Learned estimates of DFT results

With ML-r2SCAN, we obtain for SrPtGa (No. 198) a stiffness coefficient c$_{44}$ of 16.0 GPa. With ML-r2SCAN, we obtain for U$_{2}$As$_{9}$S$_{6}$ (No. 189) a stiffness coefficient c$_{44}$ of 14.4 GPa. Calculations on Zr3Sn (Cmcm) with ML-r2SCAN yield a stiffness coefficient c$_{44}$ of 49.3 GPa. With ML-r2SCAN, we obtain for Cd$_{2}$Zr$_{3}$ (No. 15) a stiffness coefficient c$_{44}$ of 46.7 GPa.